Approximate values: calculated results with some random noise added.

[approximate r²SCAN] The activation energy of diffusion for diffusion of W-site Sn via W vacancies in tungsten is about 5.14 eV.
The approximate r²SCAN data give the activation energy of diffusion for Al migration by the vacancy mechanism in Ni (Fm-3m, fcc, on Ni's site, paired with a vacancy of Ni) as about 2.65 eV.
Using approximate r²SCAN, we find that the activation energy of diffusion for diffusion of Ni-site Pd via Ni vacancies in nickel is 3.0 eV.
We report the approximate r²SCAN activation energy of diffusion for diffusion of Ru-site Ni via Ru vacancies in ruthenium as 4.31 eV.
Within the approximate r²SCAN approximation, the activation energy of diffusion for diffusion of Ta-site Mg via Ta vacancies in tantalum (Im-3m, bcc) takes the value about 3.9 eV.
